Rough figures, taken from calculations and perturbed at random

We ran approximate HSE06 on the first-neighbour pair formed by one Zn atom in place of a host Ga atom and Zn on the Ga sublattice in InGaZnO4 (P2/m) (an ordered alloy) and found that its transition level above valence band (0/-1) is 0.48 eV.
We ran approximate HSE06 on Ti occupying one Ga site directly beside S occupying one O site in β-Ga2O3 (remark: S_O–Ti_Ga(+5) may not be converged) and found that its transition level above valence band (+5/+3) is 0.86 eV.
When Al_i^+3 in ZnSe (F-43m) (zinc-blende) is calculated with approximate HSE06 (remark: In r2SCAN a form with the displaced host atom further from the guest, or the host further rearranged, lies up to 0.2 eV below the lowest compact form), the kinetic barrier to long-range diffusion (in all three dimensions) is 1.84 eV.
When a complex of substitutional B on the Al sublattice and Be replacing an Al atom in wurtzite AlN is calculated with approximate HSE06, the 0/-1 thermodynamic level (from VBM) is 1.37 eV.